Machine-learning estimates (not simulated directly).

Crystal	Theory	Remark	Dielectric constant κ (static)
tantalum zirconium lead oxide glass (Ta0.37Zr0.33Pb0.3O1.885)	ML-r2SCAN meta-GGA	a learned potential made the glass	22